Surrogate-model predictions

{"compound": "3C-SiC", "space_group": "F-43m", "system": "Mg on C's site next to P on Si's site", "method": "estimated HSE06", "binding energy of the complex formed via Mg_C(-2) + P_Si(+1) → Mg_C–P_Si(-1) [eV]": 2}